Calculated results with some random noise added

Q: What does approximate r2SCAN give for Zr atom at an interstitial site in charge state +4 in polar orthorhombic HfO2 (remark: r2SCAN's barrier changed by +0.48 eV from the smaller supercell to the larger, so it may not be converged in the cell's size)?
A: The diffusion barrier (along [0 0 1]) is 2.75 eV.